Properties predicted by machine learning for real and hypothetical materials (not calculations)

Calculations on CdSn<sub>3</sub>GeTe<sub>2</sub>O<sub>3</sub> in P3m1, no. 156 with ML-r²SCANh yield a static dielectric constant of 36.4.
With ML-r²SCAN and r²SCAN+rVV10, we obtain for In<sub>2</sub>RuMoSe<sub>6</sub> in Pbcn, no. 60 a static dielectric constant of 16.2.